{"compound": "Pd (111)/single-layer GaTe contact", "method": "ML-r2SCAN+rVV10", "work of adhesion W_adh for rigid separation [J m-2]": 1.4}